Surrogate-model predictions

orthorhombic CsS(101)/tetragonal ZnSnAs2(110) interface; estimated r2SCAN+rVV10; work of separation: 0.42 J/m2
tetragonal SrGa4(112)/tetragonal PdS(001) interface; estimated r2SCAN+rVV10 (remark: this method failed a lab check: work of separation); work of separation: 2.15 J/m2
cubic AcH2(111)/orthorhombic HfSi2(001) interface; estimated r2SCAN+rVV10; work of separation: 1.58 J/m2
body-centered tetragonal In(001)/matlockite-type PbBrF(001) interface; estimated r2SCAN+rVV10 (remark: this method failed a lab check: work of separation); work of separation: 0.25 J/m2
hexagonal Hf3Al3C5(0001)/hexagonal HfB2(10-11) interface; estimated r2SCAN+rVV10; work of separation: 3.07 J/m2
fcc Cu(111)/rhombohedral Sr3P2O8(01-12) interface; estimated r2SCAN+rVV10 (remark: this method failed a lab check: work of separation); work of separation: 0.73 J/m2
tetragonal Zr2Si(211)/trirutile ZnSb2O6(100) interface; estimated r2SCAN+rVV10 (remark: this method failed a lab check: work of separation); work of separation: 4.25 J/m2
Fm-3m Au(110) on Fd-3m LaRu2(110); estimated r2SCAN+rVV10; work of separation: 3.09 J/m2
rhombohedral PrAlO3(01-12)/tetragonal WO3(001) interface; estimated r2SCAN+rVV10; work of separation: 1.84 J/m2
P42/mmc PtS(101) on R-3c IrF3(01-12); estimated r2SCAN+rVV10; work of separation: 0.73 J/m2
Ta(110) on ReO3(110) (rhenium trioxide structure); estimated r2SCAN+rVV10 (remark: this method has passed no lab check, and failed one on pairs that react); work of separation: 3.65 J/m2
Pnma Ir2Si(100) on P-3m1 PtSe2(0001); estimated r2SCAN+rVV10; work of separation: 1.72 J/m2